Calculated results with some random noise added

Task: estimate the approximate r²SCAN result for the F–vacancy pair moving on the O sublattice in In2O3 [Ia-3, #206] (bixbyite, +1 charge state) (remark: r2SCAN's barrier changed by -0.48 eV from the smaller supercell to the larger, so it may not be converged in the cell's size; The final single points moved r2SCAN's barrier by +0.17 eV, so it depends on the k-points, or on which electronic state a run finds; At the lowest form or the saddle a carrier is only weakly bound, and spreads over much of the supercell).
Answer: migration barrier (in all three dimensions) 1.11 eV

Task: estimate the approximate HSE06 result for B on Ga's site next to Se on As's site in zinc-blende GaAs [F-43m].
Answer: binding energy (positive if they attract) (Fermi level at the conduction band's bottom) -0.39 eV